Surrogate-model predictions

{"compound": "polar orthorhombic HfO2", "system": "Al_Hf-N_i complex", "method": "ML-HSE06", "binding energy (positive if they attract) (Al_Hf(-1) + N_i(+3) → Al_Hf–N_i(+2)) [eV]": 2.36}